Machine-learning estimates for known or invented materials:

Within ML-DFT-r2SCAN, K in Pd at 550 K is found to have a grain boundary segregation free energy of -0.98 eV. Within ML-r2SCAN+rVV10, C13H14Br2 (space group P-1) is found to have an estimated electronic band gap of 3.52 eV. The (11-1) surface of La2Ti3Al2In2 (space group P21/c) was studied in ML-DFT-r2SCAN, where its work function equals 3.51 eV. Within ML-r2SCAN+rVV10, Sr(001) on a KCl(001) substrate (remark: this method failed a lab check) is found to have a separation work of 0.19 J/m². Ti7N8 (space group Fm-3m) was studied in ML-DFT-HSE06, where its estimated electronic band gap equals 0.00 eV. Cl4LiMnNa (space group Imma) (at 300 K) was studied in ML-r2SCAN+U+rVV10, where its lattice thermal conductivity κ_pure of isotopically pure material equals 1.67 W/(m·K). Ge5S6 (space group P1) was studied in ML-r2SCAN+D4, where its estimated electronic band gap equals 1.50 eV. Within ML-r2SCAN+rVV10, Fe(110) on a Ti2N(111) substrate (remark: this method failed a lab check) is found to have a separation work of 3.54 J/m².